Values estimated by a neural network (not first-principles results).

When Vac_Mg^0 in orthorhombic SrMg2Ir in Cmcm (in the magnesium-rich limit) is calculated with ML-DFT (r2SCAN), the ΔEf is 1.59 eV.

We ran ML-r2SCAN+rVV10 on Vac_Se^0 in triclinic Sn4Se3Te in P-1 (in the selenium-rich limit) and found that its ΔEf is 2.29 eV.

We ran ML-DFT (r2SCAN) on a neutral As vacancy in CsH3As4O12 in P1 (As-rich) and found that its ΔEf is 6.91 eV.

We ran ML-DFT (r2SCAN) on Vac_O^0 in triclinic Bi2GeO5 in P-1 (in the oxygen-rich limit) and found that its ΔEf is 3.00 eV.

We ran ML-DFT (r2SCAN) on Vac_Se^0 in tetragonal RbLiZnSe2 in I-4m2 (in the selenium-rich limit) and found that its ΔEf is 3.69 eV.

We ran ML-DFT (r2SCAN) on Vac_In^0 in cubic In3AlAs4 in P-43m (in the indium-rich limit) and found that its ΔEf is 3.95 eV.

We ran ML-DFT (r2SCAN) on Vac_N^0 in orthorhombic LiTi3N4 in Cmmm (in the nitrogen-rich limit) and found that its ΔEf is 2.66 eV.

We ran ML-DFT (r2SCAN) on Vac_Ge^0 in orthorhombic Ba6Au5Ge in Cmmm (in the germanium-rich limit) and found that its ΔEf is 0.84 eV.